Estimates for ideal, clean interfaces

Compound	Functional	Remark	Work of separation [J/m²]
orthorhombic ScAlO3(001) on a hexagonal CdSe(10-10) substrate	ML-estimated r2SCAN+rVV10	-	0.5
orthorhombic CuTe(001) on a rhombohedral RbTmS2(0001) substrate	ML-estimated r2SCAN+rVV10	this method failed a lab check: work of separation	0.3
cubic Ir3Ge7(100) on a tetragonal FeNi(001) substrate	ML-estimated r2SCAN+rVV10	-	3.2
cubic Ir(100) on a cubic HfRu(100) substrate	ML-estimated r2SCAN+rVV10	-	6.4
hexagonal Zn(0001) on a cubic GaP(100) substrate	ML-estimated r2SCAN+rVV10	this method failed a lab check: work of separation	1.1
orthorhombic KO(110) on a cubic SrO(100) substrate	ML-estimated r2SCAN+rVV10	-	0.4
Im-3m Ir3Ge7(100) on I41/amd ThCl4(001)	ML-estimated r2SCAN+rVV10	this method failed a lab check: work of separation	0.5
cubic PtAl(110) on a cubic Laves phase MgCu2(110) substrate	ML-estimated r2SCAN+rVV10	-	3.5
cubic LiBr(100) on an orthorhombic BaB2Se6(001) substrate	ML-estimated r2SCAN+rVV10	-	0.2
orthorhombic InS(010) on a cubic NbRuSb(110) substrate	ML-estimated r2SCAN+rVV10	-	2
hexagonal MoP(0001) on a tetragonal BaCu2O2(001) substrate	ML-estimated r2SCAN+rVV10	this method failed a lab check: work of separation	2.2
Fm-3m Cu(100) on Pm-3m CuAu3(111)	ML-estimated r2SCAN+rVV10	-	3
Fm-3m YB12(100) on Pm-3n Nb3Pt(100)	ML-estimated r2SCAN+rVV10	-	5.8
cubic ScS(100) on an orthorhombic Cu3AsS4(010) substrate	ML-estimated r2SCAN+rVV10	this method failed a lab check: work of separation	1.5
Sr(001) on Nb2C(01−11) (anti-CdI2 structure)	ML-estimated r2SCAN+rVV10	this method has passed no lab check, and failed one on pairs that react	1.6
hexagonal Pt2Si3(10-10) on a B1 ErAs(100) substrate	ML-estimated r2SCAN+rVV10	-	1.5
orthorhombic KO(111) on an α-GaF3(01-12) substrate	ML-estimated r2SCAN+rVV10	-	0.6
tetragonal MoO2(001) on a B2 HoHg(100) substrate	ML-estimated r2SCAN+rVV10	-	3.7
Fm-3m HfB12(111) on Pnma Cr3C(010)	ML-estimated r2SCAN+rVV10	-	6.9
Cmce P(010) on Pnma LaFeO3(100)	ML-estimated r2SCAN+rVV10	-	0.4
In(101)/CaO(110) stack	ML-estimated r2SCAN+rVV10	this method failed a lab check: a work of adhesion's change between two substrates	1.2
tetragonal Pr2O2Te(103) on a rhombohedral KErTe2(10-11) substrate	ML-estimated r2SCAN+rVV10	-	0.7
tetragonal TaMoN(001) on a cubic LaTe(100) substrate	ML-estimated r2SCAN+rVV10	-	1.1
hexagonal MoC(11-20) on an A15 Nb3Au(111) substrate	ML-estimated r2SCAN+rVV10	-	4.6